# Properties predicted by machine learning for possibly hypothetical materials (not calculations)

Formula; Space group; System; Functional; Remark; Result
intermetallic AlCu4Ga; F-43m; -; ML-r2SCAN meta-GGA; without LO-TO splitting; highest phonon wavenumber at q = 0 (without LO–TO splitting) 335 1/cm
Ta2As; P4/nmm; -; ML-r2SCAN meta-GGA; -; formation energy -0.41 eV per atom
NaAsF6; R-3; -; ML-r2SCAN meta-GGA; -; bulk modulus 15.1 GPa
iron lanthanum oxide (FeLaO3); Pna2_1; native oxygen interstitial (O_i), at the defect's most favorable μ limit; ML-r²SCAN with HSE06 band edges; further charges may be stable; formation energy with the Fermi level at midgap 1.87 eV
lutetium gadolinium oxide (Lu5Gd3O12); I2_12_12_1; -; ML-HSE06 hybrid DFT; -; high-frequency dielectric constant ε_∞ 3.67
Mg5Be9As6P8; C2/m; (401) surface; ML-r2SCAN meta-GGA; -; ionization potential (IP) 4.52 eV
Mg26ScO26N; I4mm; -; ML-r²SCAN0; -; formation energy -2.97 eV per atom
amorphous Zr27Se50Te23; -; -; ML-r²SCAN+rVV10; a learned potential made the glass; gravimetric density 5.18 g/cm^3
amorphous As58Mg31Ta11 oxide; -; -; an ML model of a learned potential; -; specific mass 4.11 g/cm^3
potassium thallium manganese chloride (KTlMnCl4); P4/nmm; (001)-oriented surface; ML-r²SCAN+U; -; γ_surf 0.12 J/m^2
strontium calcium silver fluoride (SrCaAg2F6); P2_1/c; (010)-oriented surface, from the bulk band edges; ML-r2SCAN meta-GGA; -; ionization potential (IP) 6.31 eV
a-Se-Ag-S-Ge (29 at.% Ag, 21 at.% S and 15 at.% Ge, balance Se); -; -; ML-r²SCAN+rVV10; a learned potential made the glass; Young's modulus 30.4 GPa
intermetallic Ce2Fe3Al; R-3m; (01-12)-oriented surface; ML-r2SCAN meta-GGA; -; electron work function 3.10 eV
strontium vanadium antimonide (SrVSb2); I4/mmm; antimony–vanadium anti-site defect pair, charge: 0; ML-r²SCAN+rVV10; -; formation energy of a close antisite pair 3.10 eV
C6H8Na2N4O6S; P-1; -; ML-r²SCAN+rVV10; -; bulk modulus 24.9 GPa
RuC gate electrode on amorphous ZrO2; -; -; ML-r2SCAN meta-GGA; "a learned potential made the glass; this method failed a lab check"; effective metal work function 4.30 eV